| compound | symmetry | case | method | κ$_{L}$ at 100 nm grain size [W m-1 K-1] |
|---|---|---|---|---|
| CoTiSb | F$\bar{4}$3m, No. 216 | calculated at 300 K | ML-r²SCAN | 13.7 |
| Ca$_{2}$MgBaSb$_{2}$O | I4mm, No. 107 | calculated at 300 K | ML-r2SCAN+rVV10 | 2.29 |
| SrZnBe2(BO3)2F2 | P-3 | at 300 K | ML-r²SCAN | 3.54 |
| CuCaSrF$_{6}$ | C2/c, No. 15 | calculated at 300 K | ML-r2SCAN+U | 1.62 |
| Li2CdSiSe2S2 | Fmm2 | at 300 K | ML-r²SCAN | 2.33 |
| Ga$_{2}$ZnSiO$_{6}$ | C2/c, No. 15 | calculated at 300 K | ML-r²SCAN | 2.87 |
| BeB$_{2}$ON$_{2}$ | Cmc2$_{1}$, No. 36 | calculated at 300 K | ML-r²SCAN | 52 |
| RbRuO$_{5}$P | P2$_{1}$2$_{1}$2$_{1}$, No. 19 | calculated at 300 K | ML-r2SCAN+U | 1.66 |
| As | Ia-3 | at 300 K | ML-r²SCAN | 4.7 |
| Sr2FeAsO6 | R3 | at 300 K | ML-r2SCAN+U | 2.58 |
| Ga$_{2}$Ca$_{3}$O$_{6}$ | I4/mmm, No. 139 | calculated at 300 K | ML-r²SCAN | 3.32 |
| AgYSrSe$_{3}$ | Cmcm, No. 63 | calculated at 300 K | ML-r2SCAN+rVV10 | 1.06 |
| Mg$_{2}$Sb$_{2}$O$_{7}$ | C2/m, No. 12 | calculated at 300 K | ML-r²SCAN | 2.61 |
| Ta$_{6}$Ba$_{3}$Ge$_{4}$O$_{26}$ | P$\bar{6}$2m, No. 189 | calculated at 300 K | ML-r²SCAN | 2.32 |
| ScBa$_{2}$O$_{4}$ | P2$_{1}$/c, No. 14 | calculated at 300 K | ML-r2SCAN+U | 1.23 |
| HfSr$_{2}$H$_{8}$ | Immm, No. 71 | calculated at 300 K | ML-r²SCAN | 5.1 |
| Cr$_{4}$MnCdSe$_{8}$ | F$\bar{4}$3m, No. 216 | calculated at 300 K | ML-r²SCAN | 3.87 |
| Pt$_{3}$Bi$_{4}$Mg$_{3}$La$_{6}$O$_{24}$ | R3, No. 146 | calculated at 300 K | ML-r²SCAN | 1.32 |
| Pr$_{2}$SiSe$_{5}$ | Pbam, No. 55 | calculated at 300 K | ML-r²SCAN | 0.94 |
| SnPtTi | F$\bar{4}$3m, No. 216 | calculated at 300 K | ML-r²SCAN | 8.2 |
| GaInMgO$_{4}$ | R3m, No. 160 | calculated at 300 K | ML-r²SCAN | 11.2 |
| LuNaSe$_{2}$ | R$\bar{3}$m, No. 166 | calculated at 300 K | ML-r2SCAN+rVV10 | 3.08 |
| KTbZnTe3 | Cmcm | at 300 K | ML-r2SCAN+rVV10 | 0.91 |
| GaSeO$_{4}$F | C2/c, No. 15 | calculated at 300 K | ML-r2SCAN+U | 3.38 |